Within ML-r²SCAN+rVV10, Pm-3m LaB6(111) on R-3 CaMgC2O6(21-34) (remark: this method failed a lab check) is found to have an ideal work of separation of 0.6 J/m².
Within ML-r²SCAN+rVV10, P63/mmc Co(0001) on F-43m BN(110) (remark: this method failed a lab check) is found to have an ideal work of separation of 2.0 J/m².